Estimates for ideal, clean interfaces

formula, functional, remark, W_sep [J/m^2]
Sc₂Si₂O₇(110) (thortveitite structure) with a Hf(0001) overlayer, ML-estimated r²SCAN+rVV10, this method failed a lab check: a work of adhesion's change between two substrates, 1.56
P-31m Ta2N(11-2-1) on P6/mmm ZrB2(0001), ML-estimated r²SCAN+rVV10, -, 5.42